A fitted model's guesses for known or invented materials

ML-r2SCAN+rVV10 with HSE06 band edges gives the interface between Ag(001) and Bi2O3(−101) an electron barrier of 1.43 eV. ML-r2SCAN+rVV10 with HSE06 band edges gives the interface between Pt(111) and CuAlO2(01−12) an electron barrier of 2.21 eV.